Estimates for ideal, clean interfaces

* Sr₃SiO(010) (Pnma)/AgYTe₂(001) (P4̄2₁m) interface: ML-estimated r²SCAN+rVV10 work per unit area to separate the interface into two free surfaces 1.29 J/m²
* CoB(110) (Pnma)/LaRh(010) (Cmcm) interface: ML-estimated r²SCAN+rVV10 work per unit area to separate the interface into two free surfaces 3.16 J/m²
* CuTe(001) (Pmmn)/PdSb₂(100) (Pa3̄) interface: ML-estimated r²SCAN+rVV10 work per unit area to separate the interface into two free surfaces 0.36 J/m²
* Cmcm SrSn(111) on Fm-3m NaI(100): ML-estimated r²SCAN+rVV10 (remark: this method failed a lab check: work of separation) work per unit area to separate the interface into two free surfaces 0.3 J/m²
* Ga₂Te₅(100) (I4/m)/ThO₂(111) (Fm3̄m) interface: ML-estimated r²SCAN+rVV10 work per unit area to separate the interface into two free surfaces 0.42 J/m²
* Co₂Si(001) (Pnma)/Cu₃Sn(100) (Pmmn) interface: ML-estimated r²SCAN+rVV10 work per unit area to separate the interface into two free surfaces 2.96 J/m²
* V₃B₂(201) (P4/mbm)/YPt₃(110) (Pm3̄m) interface: ML-estimated r²SCAN+rVV10 work per unit area to separate the interface into two free surfaces 5.01 J/m²
* RuAl(111) (Pm3̄m)/Ba₃In₂O₆(001) (I4/mmm) interface: ML-estimated r²SCAN+rVV10 (remark: this method failed a lab check: work of separation) work per unit area to separate the interface into two free surfaces 1.74 J/m²
* Ag₂O(100) (Pn3̄m)/CdAs₂O₆(101̄2) (P3̄1m) interface: ML-estimated r²SCAN+rVV10 work per unit area to separate the interface into two free surfaces 1.65 J/m²
* SnO₂(101) (P4₂/mnm)/CuCl(110) (F4̄3m) interface: ML-estimated r²SCAN+rVV10 work per unit area to separate the interface into two free surfaces 0.93 J/m²
* BN(110) (F4̄3m)/CaIn₂P₂(0001) (P6₃/mmc) interface: ML-estimated r²SCAN+rVV10 work per unit area to separate the interface into two free surfaces 1.01 J/m²
* Nb₃Pt(100) (Pm3̄n)/Er(101̄0) (P6₃/mmc) interface: ML-estimated r²SCAN+rVV10 work per unit area to separate the interface into two free surfaces 3.53 J/m²
* Au(001) in contact with scheelite-structured LiYF₄(101): ML-estimated r²SCAN+rVV10 (remark: this method failed a lab check: a work of adhesion's change between two substrates) reversible work per unit area to separate the interface into two free surfaces 0.41 J/m²
* P42/mnm MgH2(101) on R-3m Sr3P2O8(0001): ML-estimated r²SCAN+rVV10 work per unit area to separate the interface into two free surfaces 0.47 J/m²
* ZnGeN₂(010) (Pna2₁)/ZnSe(110) (F4̄3m) interface: ML-estimated r²SCAN+rVV10 work per unit area to separate the interface into two free surfaces 0.92 J/m²
* ScTe(101̄0) (P6₃/mmc)/Co₂MnSi(111) (Fm3̄m) interface: ML-estimated r²SCAN+rVV10 work per unit area to separate the interface into two free surfaces 2.05 J/m²
* W₂C(111) (Pbcn)/Mg(101̄1) (P6₃/mmc) interface: ML-estimated r²SCAN+rVV10 work per unit area to separate the interface into two free surfaces 3 J/m²
* Al(001) on YF3(001) (β-YF3 structure): ML-estimated r²SCAN+rVV10 (remark: this method failed a lab check: a work of adhesion's change between two substrates) reversible work per unit area to separate the interface into two free surfaces 0.56 J/m²
* P6/mmm SrPd5(10-10) on P63/mmc Zr(0001): ML-estimated r²SCAN+rVV10 work per unit area to separate the interface into two free surfaces 4.76 J/m²
* Ca₂Ta₂O₇(100) (Fd3̄m)/SrWO₄(112) (I4₁/a) interface: ML-estimated r²SCAN+rVV10 work per unit area to separate the interface into two free surfaces 1.16 J/m²
* NbSb₂(001) (C2/m)/CaGe₂O₅(101̄) (P1̄) interface: ML-estimated r²SCAN+rVV10 (remark: this method failed a lab check: work of separation) work per unit area to separate the interface into two free surfaces 2 J/m²
* Zr₃AlN(001) (Cmcm)/InGaZnO₄(112̄0) (R3m) interface: ML-estimated r²SCAN+rVV10 (remark: this method failed a lab check: work of separation) work per unit area to separate the interface into two free surfaces 3.12 J/m²
* Ag₃AsS₄(110) (Pmn2₁)/CsPbF₃(100) (Pm3̄m) interface: ML-estimated r²SCAN+rVV10 work per unit area to separate the interface into two free surfaces 0.36 J/m²
* LaCd(100) (Pm3̄m)/KI(100) (Fm3̄m) interface: ML-estimated r²SCAN+rVV10 (remark: this method failed a lab check: work of separation) work per unit area to separate the interface into two free surfaces 0.37 J/m²